Machine-learning estimates, not calculations

[surrogate HSE06] theta-Al2O3, P_Al-H_i pair: Fermi-level-dependent binding energy at the conduction band's bottom = 0.08 eV
[ML-HSE06] zinc-blende GaAs, nearest-neighbour pair of the C interstitial and an interstitial Be atom: energy gain upon Be_i(0) + C_i(0) → Be_i–C_i(0) = 1.89 eV
[ML-estimated HSE06] polar orthorhombic HfO2, first-neighbour pair formed by the Zr-on-Hf substitution and the F interstitial (remark: shallow levels aren't counted): transition level above valence band (0/-1) = 1.2 eV
[ML-predicted HSE06] bixbyite In2O3 (Ia-3), substitutional Sc on the In site directly beside Te at a site normally held by O (remark: shallow levels aren't counted): transition level above valence band (+6/+4) = 0.58 eV
[ML-r2SCAN] InGaAs2 (P-4m2), interstitial W, q = +2, ordered zinc-blende: migration energy = 0.95 eV
[surrogate HSE06] α-GaN, As on N's site next to interstitial O (remark: shallow levels aren't counted): transition level for +3/+2 relative to the VBM = 0.1 eV
[ML-HSE06] Hf0.5Zr0.5O2 in hafnia's polar orthorhombic form, with Hf and Zr in alternate (001) planes, substitutional Cu on the Zr sublattice next to a Na interstitial (remark: shallow levels aren't counted): 0/-1 charge-state transition energy above the VBM = 1.58 eV
[ML-predicted HSE06] 4H-SiC, F on C's site next to In on C's site (remark: shallow levels aren't counted): ε(+3/+2) − E_V = 0.23 eV